Surrogate-model predictions for known or invented materials (not calculations).

crystal & symmetry & case & theory & remark & result \\
\hline
Al0.25Ga0.75As0.6875P0.3125/Al0.5625Ga0.4375As0.9375Sb0.0625 heterojunction, (001) orientation, at the in-plane lattice constant of GaAs & - & - & ML-HSE06+SOC & this method failed a lab check & valence band offset of the first layer with respect to the second layer -0.1 eV \\
I-42d CuBS2(110) on Fm-3m PbTe(100), fit 2 & - & - & ML-r²SCAN+rVV10 & this method failed a lab check & separation work 0.3 J m⁻² \\
anti-rutile-type dititanium nitride (110) with an aluminum(111) overlayer & - & - & ML-r²SCAN+rVV10 & this method failed a lab check & ideal work of separation (W_sep) 3.0 J m⁻² \\
ScPt2Zn3 & P6/mmm & (10-11) surface & ML-DFT (r2SCAN) & - & γ_surf 1.5 J m⁻² \\
Ba5SnTe6 (barium tin telluride) & C2/m, #12 & Sn antisite on the Te site & ML-hybrid DFT (HSE06) & further charges may be stable & E(0/−) - E_VBM 1.4 eV \\
largely disordered Ni3Zr electrode on a-HfSiO4 & - & - & ML-DFT (r2SCAN) & a learned potential made the glass; this method failed a lab check & effective metal work function 4.1 eV \\
intermetallic MnRh5Al4 & P4/mmm, #123 & (101) surface plane & ML-DFT (r2SCAN) & - & r²SCAN adsorption energy of C 2.4 eV \\
LiMgIn3P4 (lithium magnesium indium phosphide) & I222, #23 & vacancy on the P sublattice & ML-r²SCAN+rVV10 with HSE06 band edges & further charges may be stable & E(+/0) - E_VBM 1.0 eV \\